Surrogate-model predictions

Formula & Theory & Remark & Work of separation [J/m²] \\
\hline
Fm-3m Cu (110)/Pm-3n Nb3Te (111) & ML-predicted r²SCAN+rVV10 & - & 3.85 \\
interface between Sb (0001) and Nb2C (01−12) & ML-predicted r²SCAN+rVV10 & this method has passed no lab check, and failed one on pairs that react & 2.16 \\
Fm-3m Ag (100)/P-4m2 AlGaAs2 (112) [zincblende (110)] & ML-predicted r²SCAN+rVV10 & this method failed a lab check: work of separation & 1.17 \\
Pm-3m TiIr3 (100)/P63/mmc CuS (0001) & ML-predicted r²SCAN+rVV10 & - & 3.36 \\